Estimated by a model fitted to DFT

surrogate HSE06 predicts that Lu on Mo's site next to S on Mo's site in molybdenite (MoS2) (P63/mmc) has a E_B (neutral) of 0.65 eV.

ML-HSE06 predicts that the first-neighbour pair formed by Br at a site normally held by O and C substituting for Al in alpha-Al2O3 (R-3c) has a binding energy (positive if they attract) (Br_O(+1) + C_Al(0) → Br_O–C_Al(+1)) of 1.55 eV.

ML-estimated HSE06 predicts that the Si-on-Ge substitution immediately neighbouring substitutional S on the O site in quartz-type GeO2 (remark: shallow levels aren't counted) has a transition level above valence band (+4/+3) of 0.04 eV.

ML-HSE06 predicts that a nickel interstitial beside interstitial nitrogen in wurtzite AlN (remark: shallow levels aren't counted) has a +2/+1 thermodynamic level below the CBM of 4.59 eV.

ML-HSE06 gives Cl in place of one C atom next to a N atom occupying a C site in 4H-SiC (P63mc) a complex binding energy, Cl_C(-1) + N_C(+1) → Cl_C–N_C(0) of 0.79 eV.

ML-predicted HSE06 gives the Ag_In-Be_Ga pair in In0.5Ga0.5As, with In and Ga in alternate (001) planes (the real alloy is mostly random) a binding energy (Fermi level at the valence band's top) of 0.13 eV.

estimated r2SCAN predicts that Pd atom at an interstitial site in the +2 charge state in HfO2 (monoclinic) has a migration energy of 3.71 eV.

ML-estimated HSE06 predicts that Cl on the C sublattice and Ge on the C sublattice on neighbouring sites in C (Fd-3m) has a pair binding energy (Cl_C(+3) + Ge_C(0) → Cl_C–Ge_C(+3)) of -0.06 eV.

estimated HSE06 gives a nearest-neighbor pair of an extra, interstitial O atom and substitutional Ca on the In sublattice in bixbyite In2O3 (remark: shallow levels aren't counted) a location of ε(+1/0) above the valence band edge of 1.24 eV.

ML-predicted HSE06 gives the Al_W-V_W complex in bulk 2H-WSe2 (remark: shallow levels aren't counted) a thermodynamic -2/-3 level above the valence band of 0.9 eV.

ML-HSE06 predicts that Sc on Si's site next to Se on Si's site in diamond cubic Si (Fd-3m) has a binding energy for all-neutral constituents of 2.06 eV.

estimated HSE06 gives a complex of phosphorus substituting for arsenic and an extra, interstitial iron atom in ZB GaAs a Fermi-level-dependent binding energy at the conduction band's bottom of 0.1 eV.

surrogate HSE06 gives Cl(O) diffusing via V(O) [+3] in Y2O3 (bixbyite) a hopping barrier for long-range diffusion of 1.8 eV.

estimated HSE06 predicts that a complex of indium in place of one zirconium atom and rhenium substituting for zirconium in monoclinic ZrO2 (remark: shallow levels aren't counted) has a ε(-2/-3) referenced to the valence band edge of 5.01 eV.

estimated HSE06 predicts that a single Zn atom replacing Si directly beside an interstitial K atom in sinoite (Si2N2O) has a complex binding energy, Zn_Si(-1) + K_i(+1) → Zn_Si–K_i(0) of 1.34 eV.

estimated HSE06 predicts that P on Si's site next to interstitial Fe in α-quartz SiO2 has a binding energy (positive if they attract) (P_Si(+1) + Fe_i(+1) → P_Si–Fe_i(+2)) of -1.3 eV.